Estimated by a model fitted to DFT

Formula  Theory  Remark  Work per unit area to separate the interface into two free surfaces [J/m²]
tetragonal FePt (100) on an orthorhombic SiSe₂ (100) substrate  ML-r2SCAN+rVV10  this method failed a lab check: work of separation  1.57
cubic YMg (110) on a cubic GaSb (110) substrate  ML-r2SCAN+rVV10  this method failed a lab check: work of separation  1.83
trigonal ZrTe₂ (0001) on a trigonal Mg₃Sb₂ (0001) substrate  ML-r2SCAN+rVV10  this method failed a lab check: work of separation  0.56
cubic YSe (100) on a tetragonal TaMoN (001) substrate  ML-r2SCAN+rVV10  -  1.08